Surrogate-model predictions

| compound | method | remark | work of separation [J/m²] |
|---|---|---|---|
| tetragonal VNi3(001)/CsCl-type NdHg(100) junction | estimated r2SCAN+rVV10 | - | 3.4 |
| tetragonal TiAlN2(001) [rock salt (100)]/tetragonal Sr3Ti2O7(001) junction | estimated r2SCAN+rVV10 | this method failed a lab check: work of separation | 1.2 |
| orthorhombic MoP2(010)/hexagonal Be(0001) junction | estimated r2SCAN+rVV10 | - | 1.7 |
| hexagonal Be(10-11)/tetragonal CuInS2(110) junction | estimated r2SCAN+rVV10 | this method failed a lab check: work of separation | 1.3 |
| Pm-3m PrMg(100) on P213 FeSi(100) | estimated r2SCAN+rVV10 | this method failed a lab check: work of separation | 3.1 |
| rhombohedral NiS(02-21)/tetragonal CsAgO(110) junction | estimated r2SCAN+rVV10 | this method failed a lab check: work of separation | 0.6 |
| cubic YSe(100)/cubic YPt3(100) junction | estimated r2SCAN+rVV10 | - | 3.4 |
| hexagonal Ti5Si3(10-10)/tetragonal CuGaS2(110) junction | estimated r2SCAN+rVV10 | this method failed a lab check: work of separation | 2.8 |
| TaN(10-11) (P-62m)/bcc Na(110) junction | estimated r2SCAN+rVV10 | - | 1.3 |
| tetragonal YB4(100)/413 MAX phase AlTi4N3(0001) junction | estimated r2SCAN+rVV10 | - | 3.1 |
| Pm-3n W(110) on Ibam Ba2ZnSb2(011) | estimated r2SCAN+rVV10 | this method failed a lab check: work of separation | 2.1 |
| fcc Au(100)/cubic ScAl3(110) junction | estimated r2SCAN+rVV10 | - | 3.3 |